# Approximate values from a learned model for materials that may not exist

ML-r²SCAN predicts that AuPd₄Hf₉ (P4/mmm) has a solar absorptance at zero transmittance of 42.0 %.
ML-r²SCAN predicts that AlPd₄Sr₂As₃ (Pmma) has a solar absorptance at zero transmittance of 43.6 %.
ML-r²SCAN gives Y5RhIn2 (Pbam) a solar absorptance at zero transmittance of 45.0 %.
ML-r²SCAN gives ZrZnPt2 (Fm-3m) a solar absorptance at zero transmittance of 34.0 %.
ML-r²SCAN gives ZrYSi₃ (P6₃/mmc) a solar absorptance at zero transmittance of 46.3 %.
ML-r²SCAN predicts that Pd₆Ti₅Mg (Immm) has a solar absorptance at zero transmittance of 39.9 %.
ML-r²SCAN+rVV10 predicts that IrRb₂Cl₆ (Fm3̄m) has a solar absorptance at zero transmittance of 84.9 %.
ML-r²SCAN gives Ga₄CuPd₃Ba₂ (P4̄m2) a solar absorptance at zero transmittance of 32.3 %.